Formula	Space group	Case	Theory	Remark	Result
Hf2Pt2SnGe	Pm	at 300 K	ML-r2SCAN meta-GGA	-	lattice thermal conductivity including grain-boundary scattering (100 nm grains) 6.8 W/m-K
SrLaAgSe3	Pnma, no. 62	-	ML-r²SCAN shifted to the HSE06 gap+SOC	-	estimated offset of the absorption onset above the band gap 0.310 eV
LuFe(AsO4)2	I-4m2, no. 119	-	ML-r²SCAN+U shifted to the HSE06 gap	-	absorption coefficient at 589 nm from direct transitions 0.0 per μm
ScGeTe3	R-3, no. 148	-	ML-r2SCAN meta-GGA	-	refractive index anisotropy (Δn) 0.682
BeAuSi	F-43m, no. 216	-	ML-r2SCAN meta-GGA	-	formation energy per atom including spin-orbit coupling -0.10 eV/atom
Ag2CdSiTe4	I-42m, no. 121	Al_Si	ML-r²SCAN+rVV10 with HSE06 band edges	further charges may be stable	(0/1−) defect level below the bottom of the conduction band 1.06 eV
(001)-oriented Ti3Ni4As4 surface	I-42m, no. 121	from the bulk band edges	ML-HSE06 hybrid DFT	-	E_vac − E_CBM 3.76 eV
Sr(001) bonded to NbN(001) (rock salt type)	-	-	ML-r²SCAN+rVV10	-	interface spacing 2.47 Å
Ti4Co5Al	P4/mmm, no. 123	-	ML-r2SCAN meta-GGA	-	longitudinal wave velocity 6.72 km/s
Ce2Tm2In2CN	P63/mmc	-	ML-r2SCAN meta-GGA	-	mean atomic volume 21.8 Å³/atom
Al2VO5	Cmcm	-	ML-r²SCAN+U	-	vibrational free energy at 200 K 79.0 meV per atom
CuGaTe2	I-42d, no. 122	Te_i, at the allowed chemical potentials that minimize its formation energy	ML-r²SCAN+rVV10 with HSE06 band edges	further charges may be stable	defect formation energy of the 0 charge state for EF at the valence band edge 2.75 eV
Li2Mg12Cr2Fe3O21	Fm-3m	-	ML-r²SCAN+U	-	gravimetric heat capacity at constant volume (298 K) 0.809 kJ/(kg K)
TaRuAs	P-62m, no. 189	-	ML-r2SCAN meta-GGA	-	daylight transmittance of a 10 nm film 17.1 %
Tm3Al11In6Pt3	P4/mmm, no. 123	-	ML-r2SCAN meta-GGA	-	absorption cross section per unit volume of a small sphere in water from 700 to 1350 nm 4.20 μm²/μm³
RbBa2IO6	I4cm, no. 108	-	ML-r²SCAN shifted to the HSE06 gap	-	photovoltaic efficiency limit of a 0.5 μm film from direct optical transitions 0.0 %
CsSmSiS4	P212121, no. 19	-	ML-r²SCAN+rVV10 and r²SCAN	-	maximum d33 over all directions 0.5 pC/N
Ca3In6Ga4Ni3Pd8	C2/m	-	ML-r2SCAN meta-GGA	-	formation energy per atom including spin-orbit coupling -0.56 eV/atom
Cu3POSe3	Cm	Br on Se's site, in the growth that favours it most	ML-r²SCAN with HSE06 band edges	further charges may be stable	defect formation energy of the +1 charge state for EF at the valence band edge 0.98 eV
MgHgCd2Se4	I-42m	(001) surface, from the bulk band edges	ML-HSE06 hybrid DFT	-	E_vac − E_CBM 4.49 eV
ordered InSb0.25P0.75	P63/mmc, no. 194	-	ML-r2SCAN meta-GGA	-	real part ε1 of the complex permittivity for 633 nm light 14.2
Sr2PdAu	P21/m, no. 11	-	ML-r2SCAN meta-GGA	-	N(EF) including spin-orbit coupling 0.409 per eV per atom
La2PtIrGe4	Amm2	-	ML-r2SCAN meta-GGA	-	total DOS at the Fermi energy 0.429 per eV per atom
AlFeIr9Pd6Rh4	Pmmn, no. 59	-	ML-r2SCAN meta-GGA	-	bulk modulus under hydrostatic loading 273 GPa
KAs4F13	I4/m, no. 87	-	ML-HSE06 hybrid DFT	-	refractive index anisotropy (Δn) 0.028
AuSn4Se2S	P2/m, no. 10	-	ML-r²SCAN+rVV10	-	absorption cross section per unit volume of a small sphere in water from 700 to 1350 nm 4.31 μm²/μm³
SeOF2	P21, no. 4	-	ML-r²SCAN+rVV10 and r²SCAN	-	absolute value of the hydrostatic piezoelectric charge coefficient 4.22 pC/N
V2AgTeS3	Pnma, no. 62	-	ML-r2SCAN meta-GGA	-	longitudinal wave velocity 4.22 km/s
YCoNi4	P-6m2, no. 187	-	ML-r2SCAN meta-GGA	-	shear wave velocity 3.02 km/s
La3Ta2C6	I4/mmm, no. 139	-	ML-r2SCAN meta-GGA	-	real part ε1 of the complex permittivity for 633 nm light 4.3
LaTi4N6	Cmcm	-	ML-r2SCAN meta-GGA	-	N(EF) including spin-orbit coupling 0.201 per eV per atom
Zn3NiAg2As2F14	R3m	-	ML-r²SCAN+U	-	Curie-Weiss temperature θCW -9 K